These calculated values have been blurred a little, so none is exact

| compound | space group | system | theory | E$_b$ (Fermi level at the conduction band minimum, energy cost of separating the pair) [eV] |
|---|---|---|---|---|
| monoclinic HfO2 | P21/c | Al on Hf's site next to F on O's site | approximate hybrid DFT (HSE06) | 0.53 |